Rough figures, taken from calculations and perturbed at random.

In the approximate r2SCAN meta-GGA description of Sn in place of Ge or Si at the interface of Si on Si0.75Ge0.25(001) (1.66×10¹⁴ per cm²) (remark: the alloy is an ordered stand-in), the relative energy (substituting for Ge in atomic layer 3 of Si0.75Ge0.25, vs. main interface site) is about -0.02 eV.
As for VSi2 on Si(110), with segregated Sb (remark: this method failed its lab check), the φ_Bn with approximate r²SCAN with HSE06 band edges comes out at 0.14 eV.
The approximate HSE06 hybrid DFT functional places the interface segregation energy E_seg with respect to bulk Si for substitutional Bi on Ge or Si sites at the Ge/Si(001) interface (at a coverage of 1.69 × 10¹⁴ atoms cm⁻²) at about 0.02 eV.
Modelling a defect pair of a beryllium interstitial defect and gallium-site cadmium in wurtzite GaN with approximate HSE06 hybrid DFT, one finds that the binding energy of the complex (neutral defects, isolated defects minus complex) is about 3.95 eV.
As for In on GaN(10-10) (remark: this method failed its lab check), the φ_Bp with approximate r²SCAN with HSE06 band edges comes out at about 1.93 eV.
The φ_Bp that approximate r²SCAN with HSE06 band edges assigns to Ni2Si on Si(110), with segregated Pt (remark: this method failed its lab check) is about 0.69 eV.
Q: What is the approximate r2SCAN meta-GGA dopant energy at the interface relative to that in bulk AlN for AlN on (0001) GaN with Sb substitution for N at the interface (at a coverage of 2.85 × 10¹⁴ atoms cm⁻²)? A: -2.08 eV.
Approximate HSE06 hybrid DFT | Pt migration by the interstitial mechanism in AlN (P63mc, wurtzite, charge 0) | (0 0 1) in-plane migration barrier | about 0.8 eV
Note on substitutional Mg on Ge or Si sites at the Si0.5Ge0.5/Si(001) interface (at a coverage of 1.69 × 10¹⁴ atoms cm⁻²) (remark: the alloy is an ordered stand-in): ΔE vs. main interface site (Si site, Si interior) with approximate r2SCAN meta-GGA is 0.49 eV.
The approximate r2SCAN meta-GGA number for the solute–vacancy pair binding energy (negative = repulsive) of vacancy-mediated vanadium diffusion on the gold sublattice in fcc Au (Fm-3m, cubic) is about 0.08 eV.
We consider the Zn0.5Hg0.5Te–CdTe heterointerface, (001) orientation, at the in-plane lattice constant of CdTe, for which the approximate HSE06 + SOC barrier height for holes going from Hg0.5Zn0.5Te to CdTe is about 0.29 eV.
The substitutional impurity energy in the third atomic plane of germanium, referenced to the principal interface site for Sn in place of Ge or Si at the interface of Si0.5Ge0.5 on Ge(001) (1.55×10¹⁴ per cm²) (remark: the alloy is an ordered stand-in), according to approximate HSE06 hybrid DFT, is 0.00 eV.
The entry for Bi substituting for Ge or Si at the interface between Si0.5Ge0.5 and the Ge(001) substrate (at a coverage of 1.55 × 10¹⁴ atoms cm⁻²) (remark: the alloy is an ordered stand-in) records the approximate r2SCAN meta-GGA relative energy ΔE (Ge site, Ge atomic layer 6, main interface site = 0) as about 0.1 eV.
Using approximate r2SCAN meta-GGA, we find that the energy of vacancy formation for migration of the Sn(Nb)–V(Nb) pair in bcc Nb (Im-3m, cubic) is 2.64 eV.
Estimated binding energy of the complex (neutral defects, isolated defects minus complex) for a defect pair of titanium-site magnesium and titanium-site aluminum in antiferrodistortive SrTiO3 (remark: sensitive to the host's soft mode; the perfect host can distort, which the reference lacks; the host may rearrange around Al_Ti–Mg_Ti(0); the host may rearrange around Mg_Ti(0)) (approximate HSE06 hybrid DFT): about 0.78 eV.
[approximate r2SCAN meta-GGA] The upper limit of the migration energy for three-dimensional diffusion for Ar(i) migration in polar orthorhombic HfO2 (Pca2_1, orthorhombic, q = 0) is about 3.06 eV.
Entry for a bilayer with ScOBr on top of BN (remark: this method failed a lab check: barrier for holes): approximate r²SCAN+rVV10 with HSE06 band edges barrier height for holes going from BN to ScOBr = 1.49 eV.
[approximate r2SCAN meta-GGA] The dopant energy at the interface relative to that in bulk Al0.25Ga0.75As for N in place of As at the interface of Al0.25Ga0.75As on GaAs(001) (1.56×10¹⁴ per cm²) is about -0.02 eV.
